Output of a DFT surrogate for possibly hypothetical materials (not calculations):

Q: What does ML-HSE give for the (100) surface of RaSi7P10 (P1) (from the bulk band edges)?
A: The ionization energy is 5.5 eV.

Q: What does ML-r²SCAN give for a (001)-oriented surface of tetragonal CaRuO4 (I4_1/a, tetragonal) (from the bulk band edges)?
A: The ionization energy is 6.0 eV.

Q: What does ML-HSE give for the (001) surface of BaNi3Mo2P2O15 (Cm) (from the bulk band edges)?
A: The ionization energy is 8.0 eV.

Task: estimate the ML-HSE result for a (01-12)-oriented surface of trigonal Zn7Be7Se10S4 (P3, trigonal) (from the bulk band edges).
Answer: ionization energy 6.4 eV

Task: estimate the ML-HSE result for a (121)-oriented surface of monoclinic SnS2 (P2_1/c, monoclinic) (from the bulk band edges).
Answer: ionization energy 7.2 eV

Task: estimate the ML-HSE result for the (103) surface of LaOCl (P4/nmm) (from the bulk band edges).
Answer: ionization energy 7.1 eV

Task: estimate the ML-r²SCAN result for a (101)-oriented surface of monoclinic Na2ZnSi3O8 (P2_1, monoclinic) (from the bulk band edges).
Answer: ionization energy 7.0 eV

Task: estimate the ML-HSE result for a (111)-oriented surface of monoclinic HgMoO4 (C2/c, monoclinic) (from the bulk band edges).
Answer: ionization energy 8.3 eV

Task: estimate the ML-r²SCAN result for a (001)-oriented surface of monoclinic Ga2Zr2O7 (P2_1/c, monoclinic) (from the bulk band edges).
Answer: ionization energy 8.1 eV

Task: estimate the ML-r²SCAN result for the (-111) surface of Li3ScO3 (P1) (from the bulk band edges).
Answer: ionization energy 5.1 eV

Task: estimate the ML-r²SCAN result for a (20-3)-oriented surface of monoclinic Er4N2Se2S (C2/m, monoclinic) (from the bulk band edges) (remark: 4f levels left out).
Answer: ionization energy 4.9 eV

Q: What does ML-HSE give for a (2-1-13)-oriented surface of rhombohedral FeInO3 (R-3, rhombohedral) (from the bulk band edges)?
A: The ionization energy is 7.6 eV.

Q: What does ML-HSE give for the (210) surface of InCrF4 (Pnma) (from the bulk band edges)?
A: The ionization energy is 6.1 eV.

Task: estimate the ML-r²SCAN result for the (010) surface of NiGd2O4 (Cm) (from the bulk band edges).
Answer: ionization energy 4.0 eV

Q: What does ML-HSE give for a (10-11)-oriented surface of rhombohedral NaBiS2 (R-3m, rhombohedral) (from the bulk band edges)?
A: The ionization energy is 5.0 eV.

Q: What does ML-r²SCAN give for a (010)-oriented surface of monoclinic NaTlBaO3 (Cc, monoclinic) (from the bulk band edges)?
A: The ionization energy is 4.5 eV.

Q: What does ML-r²SCAN give for a (010)-oriented surface of triclinic Ca4TiSn3Si4O20 (P-1, triclinic) (from the bulk band edges)?
A: The ionization energy is 7.4 eV.

Q: What does ML-HSE give for the (101) surface of Be2WMoN4 (Pmn21) (from the bulk band edges)?
A: The ionization energy is 4.5 eV.

Q: What does ML-r²SCAN give for a (110)-oriented surface of cubic Ba2SrWO6 (Fm-3m, cubic) (from the bulk band edges)?
A: The ionization energy is 5.4 eV.

Task: estimate the ML-r²SCAN+rVV10 result for the (110) surface of Ba2HfSe3S (Fm-3m) (from the bulk band edges).
Answer: ionization energy 5.7 eV

Q: What does ML-r²SCAN+rVV10 give for a (100)-oriented surface of tetragonal K2SnI6 (P4/mnc, tetragonal) (from the bulk band edges)?
A: The ionization energy is 6.3 eV.

Task: estimate the ML-r²SCAN+U result for a (010)-oriented surface of triclinic ScB2O4Br (P-1, triclinic) (from the bulk band edges).
Answer: ionization energy 7.7 eV

Q: What does ML-HSE give for the (0001) surface of Sc6WO12 (R-3) (from the bulk band edges)?
A: The ionization energy is 7.7 eV.

Q: What does ML-HSE give for a (010)-oriented surface of orthorhombic Y4ZnSi6O19 (Ibam, orthorhombic) (from the bulk band edges)?
A: The ionization energy is 8.3 eV.